A fitted model's guesses for known or invented materials (not first-principles results).

Q: What does ML-HSE06 on a learned potential's paths give for O vacancy hopping in Ti₃HfRa₄O₁₂ (I4mm, No. 107) (ion charge: -2, path: the easiest)?
A: The activation energy for migration is 0.6 eV.

Task: estimate the ML-DFT-r2SCAN result for V_Ba× in Ca₂Sr₃Ba (P4/mmm, No. 123) (Ba-rich conditions).
Answer: defect formation enthalpy ΔHf 0.9 eV

Task: estimate the ML-DFT-r2SCAN result for the (331) surface plane of Co₇Rh (Fm3̄m, No. 225).
Answer: surface formation energy 2.6 J m⁻²

Task: estimate the ML-DFT-r2SCAN result for amorphous As55La45 oxide (remark: a learned potential made the glass).
Answer: formation energy E_f -2.7 eV atom⁻¹

Q: What does ML-DFT-r2SCAN give for AgScSrSe₂S (Cmcm, No. 63) (evaluated at temperature T = 300 K)?
A: The lattice thermal conductivity without isotope scattering is 1.5 W m⁻¹ K⁻¹.

Q: What does ML-r2SCAN+rVV10 give for vanadium trifluoride oxide (VOF₃) (P2₁2₁2₁, No. 19)?
A: The hole mass is 9 mₑ.

Q: What does ML-HSE06 + spin-orbit coupling give for a Si₁₋ₓSnₓ (x = 0.0625)/InₓGa₁₋ₓP (x = 0.625) heterostructure (substrate: GaAs(110)) (remark: this method failed a lab check)?
A: The hole barrier from Si₀.₉₃₇₅Sn₀.₀₆₂₅ into In₀.₆₂₅Ga₀.₃₇₅P is 0.4 eV.

Q: What does ML-DFT-r2SCAN give for GaYN₂ (Pmc2₁, No. 26) (remark: without LO-TO splitting)?
A: The highest optical phonon frequency at Γ is 675 cm-1.

Task: estimate the ML-DFT-r2SCAN result for Be₄Ca₈Te₃O₉ (Pmc2₁, No. 26).
Answer: ε_elec from r2SCAN 4.3

Task: estimate the ML-r2SCAN with HSE06 band edges result for Zr2Ni on InGaAs2(001) (remark: this method failed a lab check).
Answer: n-type SBH -0.1 eV

Q: What does ML-DFT-HSE06 give for LiBiPbS₃ (Pnma, No. 62)?
A: The estimated VBM–CBM gap is 2.0 eV.

Task: estimate the ML-r2SCAN+rVV10 result for Co(0001) on Mo2C(111) (ζ-Fe2N structure) (remark: this method failed a lab check).
Answer: W_sep 3.7 J m⁻²